Estimated by a model fitted to DFT

{"formula": "polar orthorhombic HfO2", "case": "C on O's site next to Fe on Hf's site", "xc": "ML-HSE06", "binding energy in the neutral charge state [eV]": 3.64}
{"formula": "4H-SiC", "case": "Sc on C's site next to interstitial H", "xc": "ML-estimated HSE06", "association energy for Sc_C(0) + H_i(-1) → Sc_C–H_i(-1) [eV]": 1.25}
{"formula": "α-Al2O3", "case": "1NN complex of the Hf_Al substitutional defect with substitutional Be on the Al site", "xc": "ML-predicted HSE06", "binding energy (positive if they attract) (Fermi level at the conduction band's bottom) [eV]": -0.05}
{"formula": "wurtzite GaN", "sg": "P63mc", "case": "complex of As at a site normally held by N and P substituting for Ga at nearest-neighbour separation", "xc": "surrogate HSE06", "binding energy (positive if they attract) (As_N(0) + P_Ga(+2) → As_N–P_Ga(+2)) [eV]": 0.47}
{"formula": "beta-Ga2O3", "sg": "C2/m", "case": "Ba on Ga's site next to interstitial Li", "xc": "ML-estimated HSE06", "neutral complex dissociation energy [eV]": 3.65}
{"formula": "A-type La2O3", "case": "Se_O-Zn_La pair", "xc": "ML-estimated HSE06", "complex binding energy, Se_O(+6) + Zn_La(+1) → Se_O–Zn_La(+7) [eV]": 2.35}
{"formula": "InGaZnO4", "sg": "P2/m", "case": "nearest-neighbour configuration of Si on the O sublattice and one Sn atom in place of a host Zn atom, an ordered alloy", "xc": "ML-estimated HSE06", "binding energy with pair and constituents neutral [eV]": 3.21}
{"formula": "monoclinic ZrO2", "case": "1NN complex of substitutional Ba on the Zr site with Hf substituting for Zr", "xc": "ML-estimated HSE06", "Fermi-level-dependent binding energy at the host's own trapped hole's level [eV]": -0.06}
{"formula": "diamond cubic Si", "sg": "Fd-3m", "case": "interstitial N next to interstitial vanadium (V, which isn't a vacancy)", "xc": "surrogate HSE06", "E_bind (energy released on pairing) for neutral defects [eV]": 2.41}
{"formula": "zinc-blende SiGe", "case": "Ga on Ge's site next to interstitial Na, an ordered alloy", "xc": "ML-estimated HSE06", "binding energy in the neutral charge state [eV]": 1.58}
{"formula": "bixbyite In2O3", "sg": "Ia-3", "case": "Li on In's site next to Sn on In's site", "xc": "ML-HSE06", "binding energy of the +1 complex [eV]": 0.28}
{"formula": "bixbyite Sc2O3", "case": "Lu_Sc-Ti_Sc pair", "xc": "ML-predicted HSE06", "binding energy of the complex formed via Lu_Sc(+1) + Ti_Sc(+1) → Lu_Sc–Ti_Sc(+2) [eV]": -0.13}
{"formula": "hafnon (HfSiO4)", "case": "complex of substitutional Re on the Hf sublattice and the Hf vacancy", "xc": "surrogate HSE06", "binding energy (Fermi level at the conduction band's bottom) [eV]": -2.97}
{"formula": "2H-MoS2", "sg": "P63/mmc", "case": "complex of a Cl_S substitution and P on the Mo site", "xc": "surrogate HSE06", "binding energy of the complex formed via Cl_S(+1) + P_Mo(-1) → Cl_S–P_Mo(0) [eV]": 0.92}
{"formula": "germanium", "case": "K_i interstitial beside nitrogen in place of one germanium atom", "xc": "ML-predicted HSE06", "reaction energy gain for N_Ge(-1) + K_i(+1) → N_Ge–K_i(0) [eV]": 1.01}
{"formula": "2H-WSe2", "sg": "P63/mmc", "case": "C_i-Cu_i pair", "xc": "estimated HSE06", "binding energy evaluated at the valence band's top [eV]": -0.48}
{"formula": "bixbyite Y2O3", "case": "Nb on Y's site next to interstitial Be", "xc": "ML-HSE06", "complex binding energy with E_F at mid-gap [eV]": -0.77}
{"formula": "bulk 2H-WS2", "case": "Cl_S substitutional defect next to Ba substituting for W", "xc": "surrogate HSE06", "stabilization energy of the pair in Ba_W(-1) + Cl_S(+1) → Ba_W–Cl_S(0) [eV]": 1.33}
{"formula": "cubic GaAs", "case": "complex of substitutional Mg on the Ga sublattice and a Co atom at an interstitial site", "xc": "ML-predicted HSE06", "complex binding energy, Mg_Ga(-1) + Co_i(+1) → Mg_Ga–Co_i(0) [eV]": 0.47}
{"formula": "zinc-blende InP", "case": "H_i-Ni_i complex", "xc": "ML-estimated HSE06", "binding energy in the neutral charge state [eV]": 0.37}
{"formula": "Hf0.5Zr0.5O2 in hafnia's polar orthorhombic form, with Hf and Zr in alternate (001) planes", "case": "C_O substitutional defect immediately neighbouring Re at a site normally held by Hf", "xc": "ML-predicted HSE06", "binding energy (positive if they attract) (C_O(-2) + Re_Hf(+1) → C_O–Re_Hf(-1)) [eV]": 1.54}
{"formula": "2H-AlN", "case": "nearest-neighbor pair of Zn substituting for Al and As at a N site", "xc": "estimated HSE06", "equilibrium binding energy at the conduction band's bottom [eV]": 0.24}
{"formula": "wurtzite ZnO", "case": "Na_Zn-Cl_i pair", "xc": "ML-HSE06", "binding energy at E_F = the valence band's top [eV]": 0.92}
{"formula": "rutile SnO2", "sg": "P42/mnm, #136", "case": "Nb-for-Sn substitution paired with interstitial vanadium", "xc": "ML-estimated HSE06", "complex binding energy for (Nb_Sn-vanadium_i)^3+ from Nb_Sn^1+ + vanadium_i^2+ (> 0 is attractive) [eV]": -0.54}
{"formula": "C", "sg": "Fd-3m", "case": "complex of B replacing a C atom and an O interstitial", "xc": "ML-estimated HSE06", "E_B (neutral) [eV]": 1.43}
{"formula": "cuprite Cu2O", "case": "first-neighbour pair formed by substitutional F on the O site and the S_O substitutional defect", "xc": "ML-HSE06", "energy gain upon F_O(+1) + S_O(0) → F_O–S_O(+1) [eV]": 0.05}